ML-r2SCAN meta-GGA predicts that the (0 2 1) surface of potassium metagallate (Cc) has a VBM depth below vacuum of 4.10 eV.